ML-r²SCAN+rVV10 gives BiSbTe [Pnma] (at 300 K) a heat-capacity-weighted anharmonic linewidth-to-frequency ratio in percent of 2.06.

ML-r²SCAN predicts that K14In5GaPt7S20 [P-1] (at 300 K) has a heat-capacity-weighted anharmonic linewidth-to-frequency ratio in percent of 4.09.

ML-r²SCAN gives Lu4Au3LaO12 [Im-3, No. 204] (300 K) a heat-capacity-weighted anharmonic linewidth-to-frequency ratio in percent of 1.26.

ML-r²SCAN+U gives HfZnF6 [P-31c, No. 163] (300 K) a heat-capacity-weighted anharmonic linewidth-to-frequency ratio in percent of 4.71.

ML-r²SCAN+rVV10 gives K2P2S6 [Immm, No. 71] (300 K) a heat-capacity-weighted anharmonic linewidth-to-frequency ratio in percent of 6.56.

ML-r²SCAN+rVV10 gives NbAu2BaS4 [P-1, No. 2] (300 K) a heat-capacity-weighted anharmonic linewidth-to-frequency ratio in percent of 3.81.

ML-r²SCAN+rVV10 predicts that Ga4Zn2MgSb4Te2S [C2/m, No. 12] (300 K) has a heat-capacity-weighted anharmonic linewidth-to-frequency ratio in percent of 1.06.

ML-r²SCAN+U gives BeSn(PO4)2 [C2] (at 300 K) a heat-capacity-weighted anharmonic linewidth-to-frequency ratio in percent of 2.42.

ML-r²SCAN+U predicts that NiMoF6 [R-3, No. 148] (300 K) has a heat-capacity-weighted anharmonic linewidth-to-frequency ratio in percent of 3.05.

ML-r²SCAN gives C3S2 [Cmce, No. 64] (300 K) a heat-capacity-weighted anharmonic linewidth-to-frequency ratio in percent of 1.90.

ML-r²SCAN+rVV10 gives AlGaHgTe4 [I-4, No. 82] (300 K) a heat-capacity-weighted anharmonic linewidth-to-frequency ratio in percent of 1.55.

ML-r²SCAN+rVV10 predicts that Mg5Hf6Na6SeS19 [P31c, No. 159] (300 K) has a heat-capacity-weighted anharmonic linewidth-to-frequency ratio in percent of 3.23.